formula  symmetry  theory  result
AgLaZrS4  Imma  ML-r²SCAN  polaron binding energy E_p (holes) 49 meV
Ti6InAl  P-6m2  ML-r²SCAN  bandwidth of hyperbolic dispersion 0.000 eV
Sr₅NiYFeB₆O₁₈  P1  ML-r²SCAN  highest magnetic moment on any atom 3.82 Bohr magnetons
barium aluminate  Ama2  ML-HSE  reflectivity below the band gap 0.0618
AsRuP₂O₈  C2/m  ML-r2SCAN+U  B 69 GPa
ReB₇Ir₄  C2  ML-r²SCAN  cohesive energy 6.87 eV per atom
CuNaF₅  C2/c  ML-r²SCAN  first-moment Debye temperature 529 K
BaZnCdF₆  P312  ML-r²SCAN  non-SOC r2SCAN band gap 4.87 eV